Machine-learning estimates, not calculations

Calculations on the Ta2C(0001) [P-3m1]/SnWO4(010) [Pnna] interface with estimated r2SCAN+rVV10 (remark: this method failed a lab check: work of separation) yield a work of separation of 1.63 J m-2.